Estimated by a model fitted to DFT

Compound; Theory; Remark; Work of separation [J/m²]
Fm-3m YH2(111) on P21/c Ba2TiO4(001); surrogate r2SCAN+rVV10; this method failed a lab check: work of separation; 0.68
ScCl3(0001) [R-3] grown on AlN(0001)B [P63mc]; surrogate r2SCAN+rVV10; -; 0.53
Fm-3m LaS(100) on I4/m Ti4O5(001); surrogate r2SCAN+rVV10; -; 1.21
TiRu(110) [Pm-3m] grown on CdSe(10-10) [P63mc]; surrogate r2SCAN+rVV10; this method failed a lab check: work of separation; 1.87